{"formula": "trigonal Bi₄CuDy₅TeS₂", "sg": "P3̄m1", "xc": "ML-r2SCAN", "ΔE_f [eV/atom]": -1.3}